Estimates for ideal, clean interfaces

estimated r²SCAN+rVV10 predicts that monoclinic BiO2(11-1) with a fcc Ag(111) overlayer (remark: this method failed a lab check: work of separation) has a work of separation of 1.33 J/m^2.
estimated r²SCAN+rVV10 predicts that trigonal SnS2(0001) with a monoclinic TaSb2(20-1) overlayer (remark: this method failed a lab check: work of separation) has a work of separation of 0.3 J/m^2.
estimated r²SCAN+rVV10 gives Fm-3m NaH(100) on P-3m1 Mg3Sb2(0001) a work of separation of 0.64 J/m^2.
estimated r²SCAN+rVV10 predicts that tetragonal CoGa3(001) with a cubic ScSb(100) overlayer has a work of separation of 1.92 J/m^2.
estimated r²SCAN+rVV10 predicts that trigonal Ta2C(0001) with a cubic Ir(110) overlayer has a work of separation of 6.85 J/m^2.
estimated r²SCAN+rVV10 gives orthorhombic ScGe(001) with an orthorhombic NiGe(101) overlayer a work of separation of 2.37 J/m^2.
estimated r²SCAN+rVV10 predicts that rhombohedral Ge4As2Te7(0001) with a cubic Rb2S(111) overlayer has a work of separation of 0.21 J/m^2.
estimated r²SCAN+rVV10 predicts that Im-3m Mo(110) on I41/amd YSi2(001) has a work of separation of 3.98 J/m^2.
estimated r²SCAN+rVV10 predicts that Al(111) deposited on delafossite-structured PtCoO2(11−20) (remark: this method has passed no lab check, and failed one on pairs that react) has a work of separation of 3.31 J/m^2.
estimated r²SCAN+rVV10 gives hexagonal Mg(10-10) with an orthorhombic SrSn(010) overlayer a work of separation of 0.98 J/m^2.
estimated r²SCAN+rVV10 gives Fm-3m Ar(111) on R-3m CdCl2(0001) a work of separation of 0.14 J/m^2.
estimated r²SCAN+rVV10 gives P63/mmc NiSb(10-11) on Pm-3m SrMg(110) a work of separation of 2.02 J/m^2.
estimated r²SCAN+rVV10 gives tetragonal FePd(001) with a tetragonal Hf3Ge2(100) overlayer a work of separation of 4.61 J/m^2.
estimated r²SCAN+rVV10 gives Ti(0001) deposited on Si-terminated FeSi-structured CoSi(111) (remark: this method has passed no lab check, and failed one on pairs that react) a work of separation of 4.83 J/m^2.
estimated r²SCAN+rVV10 gives cubic CdS(100) with an orthorhombic Cu2SnTe3(010) overlayer (remark: this method failed a lab check: work of separation) a work of separation of 0.73 J/m^2.
estimated r²SCAN+rVV10 predicts that Fm-3m K2O(110) on I-42m Cu2HgGeS4(110) has a work of separation of 1.24 J/m^2.